# Learned estimates of DFT results for known or invented materials (not first-principles results)

1. Sc6W(BN2)2N6 (C2/m, No. 12): ML-r2SCAN elastic modulus (E) 265 GPa
2. ReGe (P2_13, No. 198): ML-PBEsol elastic modulus (E) 251 GPa
3. Zn8Ga2Al (Immm, No. 71): ML-r2SCAN elastic modulus (E) 52 GPa
4. LaNiRhSn2 (P4/nmm, No. 129): ML-r2SCAN elastic modulus (E) 127 GPa
5. CaGa2S4 (P-1, No. 2): ML-r2SCAN elastic modulus (E) 60 GPa
6. AgSeO4 (C2/c): ML-r2SCAN+rVV10 elastic modulus (E) 33.7 GPa
7. Ba2AlTaO6 (R-3m): ML-r2SCAN+rVV10 elastic modulus (E) 190 GPa
8. Hf2IrPtC (P4/mmm, No. 123): ML-r2SCAN elastic modulus (E) 271 GPa